Estimates, from a fitted model

Table. ML-estimated band gap [eV].
Ga₀.₈₈Sb₁.₁₂Te₀.₃ is 0.45
LuBiF₆ is 5.22
K₂Hg₀.₉₆Sn₀.₀₄I₄ is 2.63
Mn0.17Hf0.92Sn0.08S2 is 1.51
Sr6LaCu3B3O15 is 2.29
K₂CdGeSe₄ is 2.51
Si0.05Pb0.95O is 2.45
Al0.9Ga0.1As is 2.25
Cs₀.₉₅CeTl₀.₀₅Te₄Si is 1.53
Cs₂TlBi(IBr₂)₂ is 2.03
FeHf₀.₈Zr₀.₂AsO₆ is 2.49
Y0.2Ho0.8TaO4 is 4.93
NaGaSe₂ is 2.93
S₁.₁Sb₂Se₁.₉ (Pnma) is 1.28
CsPbBr2.03F0.97 is 2.80
Na₀.₀₆K₁.₉₄V₃O₈ is 0.72